Co2FeAl (110) on top of Ni3Sn4 (100)
functional: ML-r2SCAN+rVV10
remark: this method failed a lab check
work of separation: 3.11 J/m²

P63/mmc Ti(0001) on I41/amd HfSiO4(101), fit 3
functional: ML-r2SCAN+rVV10
remark: this method failed a lab check
work of separation: 2.28 J/m²

Cu (111) on top of NdScO3 (100)
functional: ML-r2SCAN+rVV10
remark: this method failed a lab check
work of separation: 1.24 J/m²

F-43m GaP(110) on P4/nmm BiOCl(001)
functional: ML-r2SCAN+rVV10
remark: this method failed a lab check
work of separation: 0.24 J/m²

BaS3 (101) on top of GaAs (111)B
functional: ML-r2SCAN+rVV10
remark: this method failed a lab check
work of separation: 0.81 J/m²

CsBr (110) on top of rhombohedral CuAlO2 (01-12)
functional: ML-r2SCAN+rVV10
remark: this method failed a lab check
work of separation: 0.39 J/m²

MgGeAs2 (001) on top of WC (10-10)
functional: ML-r2SCAN+rVV10
remark: this method failed a lab check
work of separation: 2.28 J/m²

P-3m1 Ti2O(0001) on Cmce CoGe2(201)
functional: ML-r2SCAN+rVV10
remark: this method failed a lab check
work of separation: 4.16 J/m²